Estimates, from a fitted model

Columns: ML-estimated a-axis lattice constant [Å]; ML-estimated formation enthalpy [eV/at.]; ML-estimated polycrystalline bulk modulus [GPa]; ML-estimated Debye temperature [kelvins]
Ag1 Mg1 P2 Pr1 (P-3m1): 4.282, -0.95, 68, 320
Hf3Ag (Fm-3m): 5.676, -0.11, 120, 220
As1 Cd23 Ce6 (Fm-3m): 10.18, -0.34, 59, 180
In8 Rh1 Sb2 (P4/mmm): 4.828, -0.19, 56, 160
La1 O6 Sb1 Sr2 (Fm-3m): 6.66, -2.96, 130, 420
C1 Ce1 Co3 (Pm-3m): 4.118, -0.33, 170, 360
Ba1 O6 Sn1 W1 (P312): 5.393, -2.44, 90, 320
SrNi0.21Co1.79As2 (I4/mmm): 3.967, -0.63, 65, 260